1. Sr2Ni(PO4)2 (space group P21/c): ML-r2SCAN+U elastic stiffness constant C44 42.0 GPa
2. tetragonal SrSc2AlSi (space group No. 129): ML-r²SCAN shear sound velocity 3.29 km s⁻¹